Estimates, from a fitted model

Columns: ML-estimated forbidden gap [electron-volts]; ML-estimated bulk modulus [gigapascals]; ML-estimated formation energy [eV/atom]; ML-estimated thermal conductivity k [W m⁻¹ K⁻¹]
Tl2Mn(AsSe3)2 = 1.23, 25, -0.34, 0.62
Ba2Ca1.8Fe0.2Bi2S = 0.46, 36, -1.3, 0.76
NiHgS2 (R-3m) = 1.01, 47, -0.36, 2.65
Ho0.92Sc0.08N = 1.68, 180, -2.0, 6.0
Mg3As0.06P1.94O8 = 7.52, 80, -3.0, 3.85
Al0.56In0.03Ga0.3977Ge0.0123N = 4.37, 200, -1.2, 16.9
K3TeClO4 = 4.11, 27, -1.8, 1.36
AsTeRh = 0.68, 140, -0.58, 9.2